Approximate values: calculated results with some random noise added.

Approximate r²SCAN+rVV10 with HSE06 band edges | PbI2 on PtTeS (remark: this method failed a lab check: barrier for holes) | band offset VBM(bottom layer) − VBM(top layer) | about 0.65 eV
The approximate hybrid DFT (HSE06) trap depth E_c − E_t (1+/0) for P on N's site next to interstitial N in wurtzite GaN (P63mc) is 1.4 eV.
For reference, the approximate DFT (r2SCAN) dopant energy on the Ge sublattice deep inside Si0.25Ge0.75, relative to the primary interface site for Se in place of Ge or Si at the interface of Ge on Si0.25Ge0.75(001) (1.59×10¹⁴ per cm²) (remark: the alloy is an ordered stand-in) is 0.01 eV.
For the trap level E_t − E_v (1-/2-) of an Au substitutional (Au(Si)) in diamond cubic Si (Fd-3m, no. 227) (remark: at or just beyond a band edge in HSE06), approximate DFT (r2SCAN) yields 0.91 eV.
What does approximate DFT (r2SCAN) give for the ΔE_seg (deepest site) of Ti solute in W at 800 K? -0.62 eV.
The approximate r²SCAN+rVV10 with HSE06 band edges value of the band offset VBM(film) − VBM(substrate) for vanadium pentoxide (001) on a hexagonal molybdenum disulfide (0001) substrate is -1.96 eV.
If approximate hybrid DFT (HSE06) is used for the vacancy–Ta complex (V(S)–Ta(Mo)) in 2H-MoS2 (P63/mmc, no. 194), the resulting association energy for neutral pair from neutral constituents (energy released on pairing) is -0.2 eV.
As for a PdCoO2(01-12)/scandium chloride (0001) Schottky contact (remark: this method failed a lab check: a barrier's change between two metals on one substrate), the n-type SBH with approximate r²SCAN+rVV10 with HSE06 band edges comes out at about 1.01 eV.
For substitutional C on Ge or Si sites at the Si0.5Ge0.5/Ge(001) interface (1.55×10¹⁴ cm⁻²) (remark: the alloy is an ordered stand-in), the approximate hybrid DFT (HSE06) dopant energy on the Ge sublattice deep inside Si0.5Ge0.5, relative to the primary interface site is 0.08 eV.
